Estimates, from a fitted model

# ML-estimated direct gap [electron-volts]; ML-estimated α_L [10⁻⁶/K]
tetragonal LaSr0.1Ba0.9SbO (P4/nmm) is 1.1 14.0
Pb0.18Cd0.82I2 is 2.9 26.6
Cd0.76Zn0.24O is 2.2 13.5
monoclinic Ta0.2Hf0.5N0.5O1.8 (P2_1/c) is 3.5 5.3
MoZn8LaRb2As9 is 0.8 17.1
LuSr2O4 is 3.5 11.1
cubic Mg3CoSe4 (F-43m) is 2.3 8.6
Sn0.9In0.1S is 1.3 16.5